# Surrogate-model predictions for possibly hypothetical materials (not first-principles results)

Compound & Functional & Remark & Electron barrier [eV] \\
\hline
P63mc MoN(10-10) on Pnma LaFeO3(100) & ML-r²SCAN+rVV10 with HSE06 band edges & this method failed a lab check & 1.00 \\
ScB$_{2}$(0001) contact to Ca$_{2}$Ge(100) & ML-r²SCAN+rVV10 with HSE06 band edges & this method failed a lab check & 0.61 \\